Estimates, from a fitted model

For each compound: ML-estimated enthalpy of formation [eV/atom]; ML-estimated average atomic volume [Å³]; ML-estimated Debye temperature Θ_D [kelvin]
P4/nmm YbIO, -2.8 23 190
Zr0.75Si0.25N0.82, -1.6 12.8 570
BaGeS3, -1.4 27 230
AgKTe, -0.70 30 170
Cu2P, -0.13 13.0 330
Cl2H4Se2Sr, -1.0 19.2 200
Co7Si6, -0.47 11.1 600
Sn3Yb5, -0.76 29 190
Ce4Te3, -1.5 32 180
BaZr0.75Sn0.25O3, -3.4 14.5 510
SbV4, -0.19 14.9 390
O5Pb2Zn, -1.1 13.6 300
Cl5LiTc, -1.3 23 210
ClFO3, -0.29 14.6 190
NaTe, -0.8 32 170
C3Re4, -0.07 10.9 500
F4GaNa, -3.0 12.5 370
AgS2Tl, -0.19 25 170
Ca2Tb, 0.00 40 190
O4V5, -2.1 10.0 570
ILi3Te, -1.2 26 220
BaF7Sb, -3.1 14.9 260
FeSr2, 0.13 40 140
Al3Pt, -0.68 15.5 390
BiV4, -0.03 15.6 310
EuOF, -3.8 13.8 360
AlCo4La, -0.25 15.0 310
Ni3O12Se4Tl2, -1.0 14.6 280
C2 Lu3B13Se24, -0.54 21 220
Ge3W5, 0.03 15.0 370
Ni(GaF4)2, -2.7 11.7 440
Pd6Se, -0.11 15.1 240